Properties predicted by machine learning (not calculations)

compound & symmetry & system & method & remark & result \\
\hline
hexagonal LiCoPd$_2$ & No. 189 & lithium diffusing interstitially, path: the easiest & ML-r2SCAN on a learned potential's paths & - & E$_m$ 0.2 eV \\
rhombohedral In$_6$MoO$_{12}$ & No. 148 & magnesium at the indium position & an ML model of the study of a defect (r2SCAN, against HSE06's band edges) & further charges may be stable & ΔE$_f$ of the defect at midgap under optimal growth conditions for its formation 1.3 eV \\
rhombohedral ZnSnO$_3$(11-20) grown on rhombohedral Ni$_3$C(01-12) & - & - & ML-r2SCAN+rVV10 & this method failed a lab check & work of separation (WoS) 2.5 J/m^2 \\
monolayer SnO on In(101) & - & - & ML-r2SCAN+rVV10 & - & unrelaxed W$_{sep}$ 0.4 J/m^2 \\
orthorhombic Li$_8$Pr$_4$Zr$_2$CdSnO$_{16}$ & No. 62 & - & ML-r2SCAN & - & elastic shear modulus 60 GPa \\
monoclinic Zn$_8$Ga$_5$NiTeO$_{20}$ & No. 7 & - & ML-r2SCAN+U & without LO-TO splitting & highest Γ-point phonon frequency 736 1/cm \\
Ca6Ga2N & Fm-3m & - & ML-r2SCAN & - & electron-phonon resistivity at 300 K 51 micro-ohm cm \\
a-Zr–Al–O–N (24.7 at.% Zr, 12.2 at.% Al, 54.3 at.% O and 8.8 at.% N) & - & - & ML-r2SCAN & a learned potential made the glass & static dielectric constant 20 \\
triclinic Ge$_{16}$H$_{15}$BrN$_2$S$_2$ & No. 2 & - & ML-r2SCAN+rVV10 & - & m$_h$ 1.9 m_e \\
a-La–Ba–O (37.1 at.% La, 3.7 at.% Ba and 59.3 at.% O) & - & - & ML-r2SCAN+rVV10 & a learned potential made the glass & formation energy E$_f$ -3.6 eV atom⁻¹ \\
single-layer PdSe$_2$ in contact with Ni(111) & - & - & ML-r2SCAN+rVV10 with HSE06 band edges & this method failed a lab check & electron injection barrier 1.0 eV \\
Y$_3$Ir on top of amorphous Al$_2$O$_3$, with 7 O/nm² at the interface & - & - & ML-r2SCAN & a learned potential made the glass & rigid work of separation 2.9 J/m^2 \\